Rough figures, taken from calculations and perturbed at random.

Going by approximate r²SCAN, the segregation free energy at grain boundaries (ΔF_seg) for Y in Cu at 450 K should be about -1.5 eV.
With approximate HSE, the Eb (positive means attraction) for neutral defects for the tin–zinc complex (Sn_Ga–Zn_Ga) in zinc-blende gallium monoarsenide is 1.57 eV.
With approximate r²SCAN, the Eb (solute–vacancy, positive = attractive) for migration of the Ta_Cu–V_Cu pair in fcc copper is about 0.0 eV.
Approximate r²SCAN puts the (0/2−) CTL above the VBM for the tin–tungsten complex (Sn_Hf–W_Hf) in m-hafnium dioxide at about 3.9 eV.
Using approximate HSE06 + spin-orbit coupling, we find that the segregation energy E_seg from the bulk for the Sb-doped a-Ti0.50Si0.50/Si contact (wide-cell sample 6, dopant on Si site 6 in plane 4, with 4 Si neighbors) is about -0.66 eV.
Q: What is the approximate r²SCAN energy of segregation to the interface from within Si0.5Ge0.5 for Br in an interfacial interstitial site of the Si0.5Ge0.5/Ge(001) heterostructure (sheet concentration of 1.55×10¹⁴ atoms/cm²) (remark: the alloy is an ordered stand-in)? A: about -0.08 eV.
Density functional theory with approximate r²SCAN puts the (0/−) CTL above the VBM for As on Si's site next to interstitial O in alpha-quartz SiO2 (P3221) at 2.0 eV.
Next is the vacancy–vacancy complex (V_Hf–V_O) in hafnium zirconate (Pc, ordered mixed crystal) (remark: the host may rearrange around v_Hf–v_O(0); v_Hf can rearrange into a lower defect), where approximate HSE puts the Eb (positive means attraction) for V_Hf^{2-} + V_O^{2+} ⇌ (V_Hf-V_O)^{0} at 1.99 eV.
What does approximate r2SCAN+rVV10 with HSE06 band edges give for the valence-band edge of the film above that of the substrate of Pnma Sb2Se3(100) on I-4 ZnIn2Se4(100)? about 1.16 eV.
As for sample 10 of the contact of amorphous Ti0.50(Si,Ge)0.50 on Si0.5Ge0.5 with Ge replaced by Ga at plane 3, site 3 (2 Ge and 2 Si neighbours), the segregation energy E_seg from the bulk with approximate HSE06 + spin-orbit coupling comes out at -0.7 eV.
Approximate r2SCAN+rVV10 puts the W_sep for Cu(111) deposited on Li3PO4(110) (remark: this method failed a lab check: a work of adhesion's change between two substrates) at about 0.20 J/m².
The predicted conduction-band edge of the second layer above that of the first layer for the PbSnO3/BaTiO3 interface, pseudomorphic on BaTiO3(001) (remark: this method failed a lab check: barrier for electrons), using approximate dielectric-dependent hybrid + spin-orbit coupling, is about -0.26 eV.
The valence-band edge of the film above that of the substrate for a ZrS3(001)/RbCaF3(110) heterostructure, according to approximate r2SCAN+rVV10 with HSE06 band edges, is about 2.7 eV.
Approximate HSE06 + spin-orbit coupling segregation energy E_seg from the bulk for sample 4 of the contact of amorphous Ti0.50(Si,Ge)0.50 on Si0.5Ge0.5 with Ge replaced by Sb at plane 4, site 3 (1 Ge and 3 Si neighbours): about -0.3 eV.
The approximate r²SCAN number for the migration barrier in all three dimensions of diffusion of interstitial bromine in garnet Y3Al5O12 (singly negative) (remark: In r2SCAN a form with the displaced host atom further from the guest, or the host further rearranged, lies up to 0.9 eV below the lowest compact form) is 1.58 eV.
What does approximate r2SCAN with HSE06 band edges give for the electron injection barrier of the Os/BAs(110) interface (remark: this method failed a lab check: a barrier's change between two contacts on one III–V crystal; this method failed a lab check: a barrier's change between two nitrides or other such compounds on Si or Ge)? about 1.39 eV.
For the nitrogen–fluorine complex (N_O–F_i) in indium gallium zinc oxide (P2/m, ordered mixed crystal) (remark: N_O–F_i(0) can rearrange into a lower defect; the host may rearrange around N_O–F_i(0); N_O–F_i can rearrange into a lower defect; F_i can rearrange into a lower defect), we find the approximate HSE Eb (positive means attraction) for neutral defects to be 1.62 eV.
At the approximate r2SCAN with HSE06 band edges level, the electron injection barrier for the ScNi/N-terminated diamond(110) interface (remark: this method failed its lab check) is about 1.20 eV.
